Properties predicted by machine learning for materials that may not exist (not first-principles results):

MgRh3Si2 in P6/mmm, (30-31) surface by ML-r2SCAN => surface energy 1.71 J/m²
Li4Ti5V3O16 in No. 10 by ML-r2SCAN+U => shear modulus 72 GPa
Zn2SnSiAs4 in No. 82, phosphorus on the silicon site (P_{Si}), under the most favorable growth conditions for the defect by ML-r2SCAN with HSE06 band edges (remark: further charges may be stable) => formation energy with Fermi level in mid gap 1.05 eV
NbRuSe4 (2L) by ML-r2SCAN+rVV10 (remark: this method failed a lab check) => work of separation 0.371 J/m²
fcc Cu, isolated Pt impurity by ML-r2SCAN => heat of solution from its element -0.59 eV
Cs3Sc2(NH2)9 in No. 198 by ML-r2SCAN => predicted band gap 3.66 eV
La7NbRu4 in No. 26 by ML-PBEsol+SOC => resistivity at 300 K 227 μΩ cm
PrOBr in No. 129, zirconium on the praseodymium site (Zr_{Pr}), under the most favorable growth conditions for the defect by ML-r2SCAN+rVV10 with HSE06 band edges (remark: further charges may be stable) => formation energy with Fermi level in mid gap -0.30 eV
ScAlTaOx glass (Sc:Al:Ta = 47:27:26) by ML-HSE06 (remark: a learned potential made the glass) => predicted gap with tail states 5.03 eV
MgCrP4O12 in No. 15 by ML-r2SCAN+U => formation energy -2.50 eV per atom
NbIn3GaAgS8 in No. 189 by ML-r2SCAN+rVV10 => shear modulus 18.5 GPa
amorphous Al2O3/crystalline NbVC2 interface by ML-r2SCAN (remark: a learned potential made the glass) => unrelaxed work of separation 1.02 J/m²